# Machine-learning estimates (not calculations)

LaHPo (P-6m2), (11-22) surface / ML-r2SCAN / valence band maximum below the vacuum level 4.45 eV
NaSr(BiF4)(SO4) (Pmmn), (1 0 0) surface / ML-r2SCAN / valence band maximum below the vacuum level 7.07 eV